Surrogate-model predictions

formula  functional  remark  result
CoAl(110) on ZrO2(001) (tetragonal zirconia structure)  estimated r²SCAN+rVV10  this method failed a lab check: a work of adhesion's change between two substrates  reversible work per unit area to separate the interface into two free surfaces 1.35 J m⁻²
trinickel boride (010)/potassium antimonide (0001) stack  estimated r²SCAN+rVV10  this method failed a lab check: work of separation  work per unit area to separate the interface into two free surfaces 1.16 J m⁻²
Fm-3m LaH2(110) on Pm-3m ScRh3(111)  estimated r²SCAN+rVV10  -  work per unit area to separate the interface into two free surfaces 2.14 J m⁻²
Pm-3m YZn(111) on Pnma GdAlO3(110)  estimated r²SCAN+rVV10  this method failed a lab check: work of separation  work per unit area to separate the interface into two free surfaces 1.96 J m⁻²
rock salt-structured lithium fluoride (001) covered by zirconium(0001)  estimated r²SCAN+rVV10  this method failed a lab check: a work of adhesion's change between two substrates  reversible work per unit area to separate the interface into two free surfaces 0.54 J m⁻²
Fd-3m Lu2Ti2O7(110) on Fm-3m Cs2PtCl6(110)  estimated r²SCAN+rVV10  -  work per unit area to separate the interface into two free surfaces 0.37 J m⁻²
Pm-3m LaSn3(111) on Fm-3m Al(100)  estimated r²SCAN+rVV10  -  work per unit area to separate the interface into two free surfaces 1.41 J m⁻²
Pnma LaInO3(110) on Fd-3m Mg2GeO4(111)  estimated r²SCAN+rVV10  -  work per unit area to separate the interface into two free surfaces 2.8 J m⁻²
silver(110)/magnesium tungstate (110) stack  estimated r²SCAN+rVV10  this method failed a lab check: work of separation  work per unit area to separate the interface into two free surfaces 0.56 J m⁻²
Fm-3m NaBr(100) on Fm-3m SrF2(110)  estimated r²SCAN+rVV10  -  work per unit area to separate the interface into two free surfaces 0.33 J m⁻²
NbRu(101)/potassium bismuthide (10-10) stack  estimated r²SCAN+rVV10  this method failed a lab check: work of separation  work per unit area to separate the interface into two free surfaces 1 J m⁻²
PtCoO₂(0001)/barium hexafluorostannate (11-20) stack  estimated r²SCAN+rVV10  this method failed a lab check: work of separation  work per unit area to separate the interface into two free surfaces 1.1 J m⁻²
K₂PtS₂(011)/tetragonal hafnium oxide (001) stack  estimated r²SCAN+rVV10  -  work per unit area to separate the interface into two free surfaces 0.48 J m⁻²
nickel monoboride (010)/arsenic telluride (001) stack  estimated r²SCAN+rVV10  this method failed a lab check: work of separation  work per unit area to separate the interface into two free surfaces 0.83 J m⁻²
holmium(0001)/Ru₄Si₃(001) stack  estimated r²SCAN+rVV10  -  work per unit area to separate the interface into two free surfaces 4 J m⁻²
manganese dioxide (100)/cesium hydride (100) stack  estimated r²SCAN+rVV10  -  work per unit area to separate the interface into two free surfaces 0.94 J m⁻²
molybdenum diboride (01-12)/germanium selenide (100) stack  estimated r²SCAN+rVV10  this method failed a lab check: work of separation  work per unit area to separate the interface into two free surfaces 1.57 J m⁻²
Co₂MnGa(100)/hafnium tritelluride (001) stack  estimated r²SCAN+rVV10  -  work per unit area to separate the interface into two free surfaces 1.8 J m⁻²
LaRu₂(100)/Ti₃InN(100) stack  estimated r²SCAN+rVV10  -  work per unit area to separate the interface into two free surfaces 3.84 J m⁻²
hafnium nitride (100)/ErMg(111) stack  estimated r²SCAN+rVV10  -  work per unit area to separate the interface into two free surfaces 2.12 J m⁻²
Cr₅B₃(101)/iron platinum (100) stack  estimated r²SCAN+rVV10  -  work per unit area to separate the interface into two free surfaces 5.08 J m⁻²
AuSn(10-11)/strontium hydride chloride (001) stack  estimated r²SCAN+rVV10  this method failed a lab check: work of separation  work per unit area to separate the interface into two free surfaces 0.35 J m⁻²
fcc cobalt(110)/tetragonal barium titanate (100) stack  estimated r²SCAN+rVV10  this method failed a lab check: work of separation  work per unit area to separate the interface into two free surfaces 2.04 J m⁻²
P63/mmc BaNiO3(11-20) on P42/mmc PtS(001)  estimated r²SCAN+rVV10  -  work per unit area to separate the interface into two free surfaces 0.75 J m⁻²
Cmcm Y3Ge4(001) on R-3c IrF3(01-12)  estimated r²SCAN+rVV10  this method failed a lab check: work of separation  work per unit area to separate the interface into two free surfaces 2.48 J m⁻²
dinickel germanide (001)/YIr₂(100) stack  estimated r²SCAN+rVV10  -  work per unit area to separate the interface into two free surfaces 3.71 J m⁻²
Fm-3m RbF(100) on I-42d MgGeP2(001)  estimated r²SCAN+rVV10  -  work per unit area to separate the interface into two free surfaces 0.22 J m⁻²
Zr₅Si₃(0001)/nickel disilicide (111) stack  estimated r²SCAN+rVV10  -  work per unit area to separate the interface into two free surfaces 3.35 J m⁻²
technetium(0001)/YbIn(110) stack  estimated r²SCAN+rVV10  -  work per unit area to separate the interface into two free surfaces 3.08 J m⁻²
rutile-structured iridium oxide (110) covered by calcium(111)  estimated r²SCAN+rVV10  this method has passed no lab check, and failed one on pairs that react  reversible work per unit area to separate the interface into two free surfaces 4.51 J m⁻²
gallium arsenide (110)/aluminum fluoride (11-20) stack  estimated r²SCAN+rVV10  -  work per unit area to separate the interface into two free surfaces 0.52 J m⁻²
neodymium monotelluride (100)/nickel diantimonide (010) stack  estimated r²SCAN+rVV10  -  work per unit area to separate the interface into two free surfaces 1.13 J m⁻²